# Approximate values from a learned model for known or invented materials

Cs8PdBr6 (space group Fm-3m, cubic), V_{Br}[0], Br-rich growth conditions
functional: ML-r²SCAN+rVV10
formation energy: 4.1 eV

Ta2Ga3Ni6AgRu8 (space group P1, triclinic)
functional: ML-r2SCAN
shear modulus of elasticity: 100 GPa

BaSrRu2O8 (space group R-3, rhombohedral)
functional: ML-r2SCAN
shear modulus of elasticity: 15 GPa

Ba4CuAsS3 (space group P6_3/mmc, hexagonal)
functional: ML-r²SCAN+rVV10
direction-averaged coefficient of linear thermal expansion (CLTE) at 300 K: 14 ppm/°C

film of CaGa2As2(10-14) on Bi2GeO5(110), fit 2
functional: ML-r²SCAN+rVV10 with HSE06 band edges
valence band step from Bi2GeO5 to CaGa2As2: 3.9 eV

R-3 BaSnF6(11-20) on F-43m CdSe(110), fit 2
functional: ML-r²SCAN+rVV10
remark: this method failed a lab check
work of separation: 0.3 J m-2

V2Bi3H10 (space group F-43m)
functional: ML-HSE06
estimated bandgap energy: 0.0 eV

InGaP2(100) [zincblende (110)] deposited on Sr2TiO4(001)
functional: ML-r²SCAN+rVV10
remark: this method failed a lab check
work of separation: 0.8 J m-2

a-Hf2Dy2O7 on a GaN substrate
functional: ML-r²SCAN with hybrid band edges
remark: a learned potential made the glass; this method failed a lab check; 4f levels left out
electron injection barrier: 1.7 eV

SrHf0.75Ti0.25O3/BiGaO3 on PbZrO3(001)
functional: an ML model of a dielectric-dependent hybrid+SOC
remark: this method failed a lab check
conduction band step from SrHf0.75Ti0.25O3 to BiGaO3: -0.9 eV

amorphous Mg48Sn23In22Mo7 oxide
functional: ML-r²SCAN+rVV10
remark: a learned potential made the glass
ΔE_form: -2.3 eV/atom

quartz-structured GeO2(0001)/CoAl(110) interface
functional: ML-r²SCAN+rVV10
remark: this method failed a lab check
work of separation: 0.4 J m-2

La2WO6 (space group P2_12_12_1, orthorhombic), Mg_{La}, in the growth regime where the defect forms most readily
functional: ML-r²SCAN with HSE06 band edges
remark: further charges may be stable
midgap formation energy: 1.1 eV

ordered Hg0.2Zn0.8Te (space group I-4m2, tetragonal)
functional: ML-r2SCAN
electronic contribution to the dielectric constant from r2SCAN: 9

Im-3m Fe(110) on I41/a CaMoO4(001)
functional: ML-r²SCAN+rVV10 with HSE06 band edges
remark: this method failed a lab check
ΦBn: 0.6 eV

Ag2FeBr4 (space group I-42m, tetragonal)
functional: ML-r²SCAN+U+rVV10
estimated bandgap energy: 2.1 eV

crystalline Zr3TaN4–a-ZrO2 interface
functional: ML-r2SCAN
remark: a learned potential made the glass
unrelaxed work of separation: 2.0 J m-2

Al alloyed with Ru (T = 850 K)
functional: ML-r2SCAN
intergranular segregation free energy: -0.5 eV

Pm-3m YAg(110) on Pm-3m BaSnO3(100)
functional: ML-r²SCAN+rVV10 with HSE06 band edges
remark: this method failed a lab check
ΦBn: -0.8 eV

a-SnO2-In2O3-HfO2-ZrO2 (molar ratio 53.5:16.3:22.1:8.1)
functional: ML-r²SCAN+rVV10
remark: a learned potential made the glass
ΔE_form: -2.3 eV/atom

LiCuGeSe3 (space group Cc, monoclinic), V_{Li}
functional: ML-r²SCAN with HSE06 band edges
remark: further charges may be stable
transition level ε(-1/0) measured from the VBM: 0.1 eV

Sr21La6O26 (space group Imm2, orthorhombic)
functional: ML-HSE06
estimated bandgap energy: 0.0 eV

Li4MoO5 (space group P-1, triclinic)
functional: ML-r2SCAN
ε(0): 21

Li4CdZnS4 (space group P-42m), Cd vacancy
functional: ML-r²SCAN with HSE06 band edges
remark: further charges may be stable
transition level ε(-1/0) measured from the VBM: 1.1 eV

amorphous Si68Y16B16 oxide
functional: ML-r²SCAN with HSE06's shift
remark: a learned potential made the glass; this method failed a lab check
estimated Eg (Tauc): 6.8 eV

Mo alloyed with Bi (T = 750 K)
functional: ML-r2SCAN
intergranular segregation free energy: -1.6 eV

Sc7SiV7O28(CO4) (space group Fmm2, orthorhombic), (131) slab
functional: ML-r2SCAN
surface energy σ: 0.8 J m-2

Sr6Ti6Sb2Os4S3F6 (space group P1, triclinic), V_{Sb}[0], Sb-rich growth conditions
functional: ML-r2SCAN
formation energy: 3.5 eV

cubic C(110) deposited on KCl(100)
functional: ML-r²SCAN+rVV10
remark: this method failed a lab check
work of separation: 0.3 J m-2

Na2V4O11 (space group C2/m, monoclinic), Sr_{Na}
functional: ML-r²SCAN with HSE06 band edges
remark: further charges may be stable
transition level ε(0/+1) measured from the VBM: 2.8 eV

La7Ir3 (space group R3m)
functional: ML-r2SCAN
remark: without LO-TO splitting
highest Γ-point phonon frequency: 134 cm-1

PdCr2O6 (space group P42/mnm), (100) surface
functional: ML-r2SCAN
E_ads(F) from r2SCAN: 0.8 eV